Estimates for ideal, clean interfaces

{"compound": "VB (010) on a V5Si3 (100) substrate", "method": "ML-r2SCAN+rVV10", "work of interfacial separation [J m⁻²]": 5.28}
{"compound": "Pb (111) on a Nb2GaC (10-10) substrate", "method": "ML-r2SCAN+rVV10", "work of interfacial separation [J m⁻²]": 1.26}